ML-r2SCAN predicts that a (11-22)-oriented MnYGa surface in P6_3/mmc has a surface energy of 1.31 J/m2.
ML-HSE06 with spin–orbit coupling predicts that an InGaAs (In content 56.25%)/In0.125Al0.8125Ga0.0625As0.5Sb0.5 heterostructure on a (001) InP substrate (remark: this method failed a lab check) has an electron barrier from the first layer into the second of 0.99 eV.
ML-r2SCAN+rVV10 predicts that K4Ni2O5S in P1 has a bulk modulus of 35.3 GPa.
ML-r2SCAN+rVV10 with HSE06 band edges gives a hexagonal Tm(10-10)/orthorhombic PrScO3(101) stack (remark: this method failed a lab check; 4f levels left out) an electron barrier of 1.46 eV.
ML-r2SCAN predicts that a dilute Sr solute in Au in Fm-3m has a heat of solution from its element of -1.39 eV.
ML-HSE06 gives V_Y in YMoN3 in C2/c (remark: further charges may be stable) a transition level above valence band (0/-1) of 1.38 eV.
ML-r2SCAN+rVV10 gives the RuAl(110)/rock salt-structured ZrN(001) interface (remark: this method failed a lab check) a work of separation of 3.06 J/m².
ML-r2SCAN predicts that SrNiAuSn2 in P4/nmm has a plasma frequency of 4.88 eV.
ML-r2SCAN predicts that a (001)-oriented Li6CoO4 surface in P4_2/nmc has an ionization energy of 2.65 eV.
ML-r2SCAN gives glassy Si–Ti–Y–O (23 at.% Si, 8.1 at.% Ti, 2.7 at.% Y and 66.2 at.% O) (remark: a learned potential made the glass) a predicted gap with tail states of 3.43 eV.
ML-r2SCAN with HSE06's shift predicts that glassy GeTeS (atomic ratio Ge:Te:S = 49:18:33) (remark: a learned potential made the glass; this method failed a lab check) has a predicted Tauc gap of 0.64 eV.
ML-r2SCAN+rVV10 gives tetragonal IrO2(110) grown on cubic Ta(110) (remark: this method failed a lab check) a work of separation of 5.47 J/m².
ML-r2SCAN+D3 predicts that amorphous Si7As10Te61Se22 (remark: a learned potential made the glass) has a formation energy of 0.03 eV/atom.
ML-r2SCAN+rVV10 predicts that CsNbO3 in P2_1/c has a mean electron mass of 5.9 m_e.
ML-r2SCAN+rVV10 gives glassy Hf–Zr–Y–O (19 at.% Hf, 11.8 at.% Zr, 3 at.% Y and 66.2 at.% O) (remark: a learned potential made the glass) a Young's modulus of 143 GPa.
ML-r2SCAN and r2SCAN+rVV10 predicts that Mn2TeSe in P3m1 has a static permittivity of 8.8.
ML-HSE06 predicts that PdPo2Br6 in C2/c has a predicted band gap of 1.94 eV.
ML-r2SCAN predicts that KMoO2(AsO4) in Pnma has an energy of formation of -1.89 eV/atom.
ML-r2SCAN predicts that a (001)-oriented Y2SeS2 surface in Immm has a surface energy of 0.48 J/m2.
ML-r2SCAN+rVV10 predicts that AgAuSiSe3 in Cc (temperature: 300) has a mean lattice thermal conductivity with one isotope of each element at 300 K by the Boltzmann equation in r2SCAN of 0.52 W/(m K).
ML-r2SCAN+rVV10 gives K2Hg2PdCl8 in C2/m a hole mass of 6.9 m_e.
ML-r2SCAN+rVV10 with HSE06 band edges gives Pm-3m VRh3(100) on Pnma Ca2Sn(100), fit 4 (remark: this method failed a lab check) an electron barrier of 0.08 eV.
ML-r2SCAN+rVV10 with HSE06 band edges gives Se_P in Li4YMgP3 in R3m (remark: further charges may be stable) a transition level above valence band (+1/0) of 1.29 eV.
ML-r2SCAN with HSE06's shift predicts that glassy Ba–Hf–La–O (18.1 at.% Ba, 17.3 at.% Hf, 4.8 at.% La and 59.8 at.% O) (remark: a learned potential made the glass; this method failed a lab check) has a predicted Tauc gap of 5.09 eV.
ML-r2SCAN+rVV10 gives glassy Al–La–Y–O (27.2 at.% Al, 8.4 at.% La, 4.4 at.% Y and 60 at.% O) (remark: a learned potential made the glass) a density of 4.22 g/cm³.
ML-r2SCAN predicts that amorphous Hf92La8 oxynitride with 18% N (remark: a learned potential made the glass) has a static dielectric constant of 21.8.
ML-r2SCAN gives a solid solution of carbon in palladium at a temperature of 600 K a free energy of segregation to grain boundaries of -0.25 eV.
ML-HSE06 predicts that KPO3NH3 in I222 has a predicted band gap of 6.90 eV.
ML-r2SCAN gives BaSr4V2WN9 in Cmc2_1 a predicted band gap of 0.39 eV.
ML-HSE06 gives KCrO2 in R-3m an electronic permittivity of 3.87.
ML-r2SCAN+rVV10 gives melt-quenched amorphous TiNi (atomic ratio Ti:Ni = 54:46, density 2.270 g/cm³) (remark: a learned potential made the glass) a formation energy of -0.16 eV/atom.
ML-r2SCAN with HSE06 band edges predicts that Rh_Ca in CaSc2S4 in Pnma (in the growth regime where the defect forms most readily) (remark: further charges may be stable) has a formation energy with Fermi level in mid gap of 1.09 eV.